Within ML-HSE06, MgTi2O5 (space group No. 9) is found to have a predicted band gap of 4.45 eV. CaLaCo4 (space group No. 160) was studied in ML-r2SCAN, where its formation energy equals 0.13 eV/atom. Within ML-HSE06 with spin–orbit coupling, the InxGa1−xAs (x = 0.8125)/AlAs interface on GaSb(001) (remark: this method failed a lab check) is found to have a hole barrier from the first layer into the second of 0.24 eV. Within ML-HSE06, Ca2ScSbN4 (space group P4122) is found to have a predicted band gap of 2.43 eV.